Machine-learning estimates, not calculations

rutile SnO2, S at a site normally held by O and one F atom in place of a host O atom side by side by ML-estimated HSE06 (remark: shallow levels aren't counted) → transition level above valence band (+5/+3) 0.55 eV
m-ZrO2, pair made of a tantalum dopant on a zirconium site and a vanadium interstitial by surrogate HSE06 (remark: shallow levels aren't counted) → (0/+) level's depth below the conduction band minimum 0.94 eV
Y2O3 (Ia-3), diffusing Ar interstitials in charge state -2, bixbyite by ML-r2SCAN → rate-limiting migration barrier 1.59 eV
GaAs (F-43m), diffusing Pd interstitials with charge 0, zinc-blende by ML-r2SCAN → energy barrier for diffusion (excluding formation) 0.3 eV
wurtzite GaN, Si occupying one N site in the first coordination shell of B occupying one Ga site by ML-HSE06 (remark: shallow levels aren't counted) → transition level for 0/-1 relative to the VBM 1.7 eV
InGaZnO4 (P2/m), interstitially diffusing Al, q = +1, ordered crystalline by estimated r2SCAN → kinetic barrier to long-range diffusion 1.38 eV
rock-salt MgO, single B atom replacing Mg and substitutional Br on the O site on neighbouring sites by ML-HSE06 (remark: shallow levels aren't counted) → E(0/-2) − E_VBM 5.99 eV
ZrSiO4 (I41/amd), Ga(i) in the +1 charge state, zircon-type by ML-r2SCAN → migration barrier 0.19 eV
Hf0.5Zr0.5O2 in hafnia's polar orthorhombic form, with Hf and Zr in alternate (001) planes, Al on Zr's site next to Mg on Zr's site by ML-estimated HSE06 → association energy for Al_Zr(0) + Mg_Zr(0) → Al_Zr–Mg_Zr(0) 1.42 eV
4H-SiC, complex of fluorine in place of one silicon atom and interstitial cobalt by ML-estimated HSE06 → binding energy with pair and constituents neutral 3.28 eV
hexagonal La2O3, C substituting for La next to a La_O substitution by surrogate HSE06 → reaction energy gain for C_La(-1) + La_O(-1) → C_La–La_O(-2) 4.36 eV
hafnon, HfSiO4, Cu interstitial and interstitial N side by side by ML-HSE06 (remark: shallow levels aren't counted) → +2/+1 thermodynamic level (from VBM) 2.05 eV
diamond, one Si atom in place of a host C atom and the Cl-on-C substitution on neighbouring sites by estimated HSE06 → complex binding energy for total charge -2 0.94 eV
anatase TiO2, first-neighbour pair formed by As occupying one Ti site and Nb at a site normally held by Ti by ML-estimated HSE06 → association energy for As_Ti(+1) + Nb_Ti(+1) → As_Ti–Nb_Ti(+2) 0.02 eV
θ-Al2O3, interstitially diffusing Si, q = +2 by surrogate r2SCAN → kinetic barrier to long-range diffusion 0.99 eV
hexagonal GeO2, single I atom replacing O with Cu on the Ge sublattice as its nearest neighbour by surrogate HSE06 (remark: shallow levels aren't counted) → +3/+2 level relative to the VBM 0.65 eV
ZnTe (F-43m), Al on Zn's site next to Cl on Te's site by surrogate HSE06 → energy gain upon Al_Zn(+1) + Cl_Te(-1) → Al_Zn–Cl_Te(0) 0.83 eV
cubic Sc2O3 (Ia-3), nearest-neighbor pair of an extra, interstitial nickel atom and an extra, interstitial carbon atom by ML-predicted HSE06 (remark: shallow levels aren't counted) → +1/0 thermodynamic level (from VBM) 3.31 eV
rhombohedral LaAlO3 (R-3c), complex of Ca in place of one Al atom and substitutional Zn on the La sublattice by surrogate HSE06 → binding energy (positive if they attract) (Ca_Al(+1) + Zn_La(0) → Ca_Al–Zn_La(+1)) 1.33 eV
diamond cubic Si (Fd-3m), complex of an interstitial Na atom and a single Ag atom replacing Si at nearest-neighbour separation by ML-predicted HSE06 → binding energy (positive if they attract) (between neutral defects) 1.14 eV
bixbyite In2O3, single Co interstitial paired with the N-on-O substitution at nearest-neighbour distance by ML-predicted HSE06 (remark: shallow levels aren't counted) → +4/+2 charge-state transition energy above the VBM 0.63 eV
Ga2O3 (C2/m), As_O bound to a nearest-neighbour O vacancy in the +1 charge state, β-phase by surrogate r2SCAN → migration enthalpy 2.67 eV
zinc-blende GaP, Cu on Ga's site next to N on P's site by estimated HSE06 → fixed-charge binding energy (q = 0) 0.21 eV
zinc-blende BAs, H interstitial carrying total charge -1 by estimated HSE06 → migration energy 1.28 eV
alpha-quartz SiO2, Hf on the Si sublattice and the Zn-on-Si substitution on neighbouring sites by ML-HSE06 (remark: shallow levels aren't counted) → ε(+1/0) above the valence band maximum 0.12 eV
2H-MoS2, Co_i-N_i complex by surrogate HSE06 → fixed-charge binding energy for Co_i(+1) + N_i(+1) → Co_i–N_i(+2) 0 eV
cuprite Cu2O, complex of Ge at a Cu site and Hf on the Cu site by surrogate HSE06 → stabilization energy of the pair in Ge_Cu(+1) + Hf_Cu(+1) → Ge_Cu–Hf_Cu(+2) -0.33 eV
fluorite CeO2, complex of yttrium on the cerium site and a Mn_i interstitial by ML-estimated HSE06 (remark: shallow levels aren't counted) → -1/-2 level, VBM-referenced 3.47 eV
orthorhombic Si2N2O, Hf_int^+4 by ML-predicted r2SCAN → rate-limiting migration barrier 1.52 eV
Pt, H_Pt bound to a nearest-neighbour Pt vacancy, fcc by ML-estimated r2SCAN → migration barrier 0.58 eV
monoclinic HfO2, nearest-neighbour pair of substitutional Lu on the Hf site and Na on the Hf sublattice by surrogate HSE06 → Fermi-level-dependent binding energy at the host's own trapped hole's level 0.52 eV
wurtzite AlN, first-neighbour pair formed by a single Mn atom replacing Al and Sb at a site normally held by Al by ML-estimated HSE06 (remark: shallow levels aren't counted) → +3/+2 ionization level above the VBM 0.31 eV